A fitted model's guesses for known or invented materials (not simulated directly):

According to ML-DFT (r2SCAN), TcY2Sr7O12 in P-4m2 has a predicted least direct gap slope with log volume of 1.25 eV.
According to ML-DFT (r2SCAN), ScTi in P-6m2 has a states at Fermi level with spin-orbit coupling of 0.98 per eV per atom.
According to ML-revTPSS, Ni63Cr in Fm-3m has a size of the spin polarisation at Fermi level of 79.2 %.
At the ML-DFT (r2SCAN) level, Pd8Mg2Sb in Immm shows a reflectance (450 nm) of 54.9 %.
At the ML-DFT (r2SCAN) level, AuGeAs4 in P21/c shows an interband ε2 (0.75 eV) of 25.6.
According to ML-r²SCAN + SOC, SnCa2Br6 in P-31m has a r2SCAN gap with the coupling of 3.29 eV.
At the ML-r²SCAN+rVV10 and r²SCAN level, Ca2BaAs2 in P-3m1 shows a strongest infrared line's intensity of 682 km/mol.
At the ML-DFT (r2SCAN) level, IrCo19Y4 in Imm2 shows a reflectance (650 nm) of 60.8 %.